| crystal | functional | remark | dielectric constant κ (static) |
|---|---|---|---|
| germanium gallium phosphorus oxide glass (Ge$_{0.62}$Ga$_{0.21}$P$_{0.17}$O$_{1.98}$) | ML-r2SCAN meta-GGA | a learned potential made the glass | 6.29 |
| AlMgON glass (40.9 at.% Al, 4 at.% Mg, 34.1 at.% O and 20.9 at.% N) | ML-r2SCAN meta-GGA | a learned potential made the glass | 9.3 |
| YAlON glass (38.2 at.% Y, 5.2 at.% Al, 39.6 at.% O and 17 at.% N) | ML-r2SCAN meta-GGA | a learned potential made the glass | 19.5 |
| B-Se-Te glass (25 at.% Se and 20 at.% Te, balance B) | ML-r2SCAN meta-GGA | a learned potential made the glass | 11.0 |